{"formula": "CuLa2RbS4", "sg": "Cmcm", "xc": "ML-HSE06", "estimated bandgap energy [eV]": 1.97}
{"formula": "K3Na9Sb4", "sg": "Fm-3m", "xc": "ML-r²SCAN+rVV10", "bulk modulus B [GPa]": 19.9}
{"formula": "Im-3m Nb(100) on R-3m RbHoS2(10-14)", "xc": "ML-r²SCAN+rVV10 with HSE06 band edges", "remark": "this method failed a lab check; 4f levels left out", "Schottky barrier height for electrons [eV]": 0.39}
{"formula": "Bi (0001) coating on ZnTiO3 (0001)", "xc": "ML-r²SCAN+rVV10", "remark": "this method failed a lab check", "ideal work of separation (W_sep) [J/m2]": 0.48}
{"formula": "cubic MgS (100)/hexagonal WS2 (0001) junction", "xc": "ML-r²SCAN+rVV10", "remark": "this method failed a lab check", "separation work [J/m2]": 0.32}
{"formula": "Al5BiO24Sc4Y6", "sg": "I-4c2", "xc": "ML-HSE06", "E_f [eV atom⁻¹]": -3.37}
{"formula": "melt-quenched amorphous Fe45Ir41P14", "xc": "ML-r2SCAN", "remark": "a learned potential made the glass; the modulus is about 15% above a fully relaxed glass's", "Young's modulus [GPa]": 146}
{"formula": "Au2SbV", "sg": "C2/m", "case": "(100) facet", "xc": "ML-r2SCAN", "E_vac − EF [eV]": 4.61}
{"formula": "rhombohedral NaN3 (01-12)/tetragonal XeIF7 (001) interface", "xc": "ML-r²SCAN+rVV10 with HSE06 band edges", "valence band offset (film relative to the substrate) [eV]": 3.43}
{"formula": "Ta3Co3C", "sg": "Fd-3m", "case": "Co and Ta on each other's sites, charge: 0", "xc": "ML-r2SCAN", "site-exchange energy for two neighboring atoms [eV]": 1.27}
{"formula": "Co5Cr5Ge14Si2U6", "sg": "Pmn21", "case": "(010) facet", "xc": "ML-r2SCAN", "surface energy per unit area [J/m2]": 1.40}
{"formula": "Mg3O4Zn", "sg": "Pm-3m", "case": "(100) facet", "xc": "ML-r2SCAN", "surface energy per unit area [J/m2]": 1.01}
{"formula": "Mg3Fe2(SeO3)6", "sg": "R-3c", "xc": "ML-HSE06", "optical dielectric constant": 3.53}
{"formula": "Be6AsBr3N2", "sg": "P1", "xc": "ML-HSE06", "estimated bandgap energy [eV]": 3.48}
{"formula": "AuAlP2Se6 bilayer", "xc": "ML-r²SCAN+rVV10", "remark": "this method failed a lab check", "interfacial work of separation [J/m2]": 0.262}
{"formula": "Cs2NiZr2F12·6H2O", "sg": "P21/c", "case": "(11-1) facet, from the bulk band edges", "xc": "ML-r²SCAN+U", "IP [eV]": 7.22}